P21/c Pb2O3(10-2) on Pnma LaYO3(100) | ML-r²SCAN+rVV10 with HSE06 band edges | valence band offset of the film with respect to the substrate: 0.57 eV
Fm-3m CaF2(110) on Fm-3m GeTe(110) | ML-r²SCAN+rVV10 with HSE06 band edges | valence band offset of the film with respect to the substrate: -5.28 eV
P63/mmc Na3Sb(10-10) on F-43m ZrCoBi(110) | ML-r²SCAN+rVV10 with HSE06 band edges | valence band offset of the film with respect to the substrate: -0.44 eV
cubic SrSe(100) with a SiO2(101) [P41212] overlayer | ML-r²SCAN+rVV10 with HSE06 band edges | valence band offset of the film with respect to the substrate: -3.08 eV
rhombohedral LaAlO3(01-12) with a cubic Xe(100) overlayer | ML-r²SCAN+rVV10 with HSE06 band edges | valence band offset of the film with respect to the substrate: -2.64 eV
cubic RuTe2(100) with a tetragonal NdOCl(001) overlayer | ML-r²SCAN+rVV10 with HSE06 band edges (remark: 4f levels left out) | valence band offset of the film with respect to the substrate: -2.40 eV
trigonal Si3N4(10-10) with an orthorhombic BaCu2S2(001) overlayer | ML-r²SCAN+rVV10 with HSE06 band edges | valence band offset of the film with respect to the substrate: 1.48 eV
tetragonal NdSF(001) with a tetragonal BaMoO4(001) overlayer | ML-r²SCAN+rVV10 with HSE06 band edges (remark: 4f levels left out) | valence band offset of the film with respect to the substrate: -2.31 eV
tetragonal InGaAs2(100) [zincblende (110)] with a cubic Na2O(110) overlayer | ML-r²SCAN+rVV10 with HSE06 band edges | valence band offset of the film with respect to the substrate: -2.76 eV
cubic SrS(100) with a rhombohedral RbLaO2(10-14) overlayer | ML-r²SCAN+rVV10 with HSE06 band edges | valence band offset of the film with respect to the substrate: -0.54 eV
monoclinic ZrO2(110) with a hexagonal CdSe(11-20) overlayer | ML-r²SCAN+rVV10 with HSE06 band edges | valence band offset of the film with respect to the substrate: 1.78 eV
cubic Na2Te(111) with an orthorhombic GeF2(101) overlayer | ML-r²SCAN+rVV10 with HSE06 band edges | valence band offset of the film with respect to the substrate: -2.11 eV